Within ML-DFT-r2SCAN, PdGeS (#29) is found to have a largest clamped film e31f of 0.44 C/m².